ML-r²SCAN+rVV10 with HSE06 band edges predicts that Mg on Ga's site in AgMg2GaS4 (space group Pmn21) (in the growth that favours it most) (remark: further charges may be stable) has a formation energy with the Fermi level at midgap of 0.33 eV.